hexagonal Ag6As3La2 in P-62m by ML-r2SCAN -> plasma frequency ωp 2.4 eV
tetragonal Au4InSc2Zn3 in P-4m2 by ML-r2SCAN -> plasma frequency ωp 4.7 eV
tetragonal AlPdRhZr in I4/mmm by ML-r2SCAN -> plasma frequency ωp 3.6 eV
orthorhombic Ga2Hf6InScTi2 in Pnma by ML-r2SCAN -> plasma frequency ωp 2.0 eV
Ba2ScRh4Bi3 in Pmmm by ML-r2SCAN -> plasma frequency ωp 2.7 eV
O2Sr3LaTe6 in C2/m by ML-r2SCAN+rVV10 -> plasma frequency ωp 2.8 eV
tetragonal Ba5Pt2Sn in I4/mcm by ML-r2SCAN -> plasma frequency ωp 1.7 eV
Sc3VFe8 in R3m by ML-r2SCAN -> plasma frequency ωp 3.2 eV
monoclinic CoHf2NS in C2/m by ML-r2SCAN -> plasma frequency ωp 2.0 eV
tetragonal InNi5Zn4 in P4/mmm by ML-r2SCAN -> plasma frequency ωp 5.7 eV
Rh10BP4 in R-3m by ML-r2SCAN -> plasma frequency ωp 5.9 eV
orthorhombic SbSr3 in Pnma by ML-r2SCAN+rVV10 -> plasma frequency ωp 0.8 eV
orthorhombic BiIrTa in Immm by ML-r2SCAN -> plasma frequency ωp 3.9 eV
Pr2Zn2BMo in C2 by ML-r2SCAN -> plasma frequency ωp 2.5 eV
TiNi9Sn2 in P4/mmm by ML-r2SCAN -> plasma frequency ωp 2.0 eV
monoclinic In2Ni8Pd in C2/m by ML-r2SCAN -> plasma frequency ωp 4.2 eV